| crystal | functional | remark | ideal work of separation [J m⁻²] |
|---|---|---|---|
| P4132 Mo3Al2C(100) on I4/mcm Ta2Si(101) | ML-r²SCAN+rVV10 | this method failed a lab check | 4.77 |
| orthorhombic perovskite NaMgF3(001)/rock-salt InTe(110) | ML-r²SCAN+rVV10 | this method failed a lab check | 0.41 |
| cubic TaC(100)/cubic BaTe(100) | ML-r²SCAN+rVV10 | this method failed a lab check | 0.67 |
| Cmcm CrB(010) on P63mc CdS(11-20) | ML-r²SCAN+rVV10 | this method failed a lab check | 2.04 |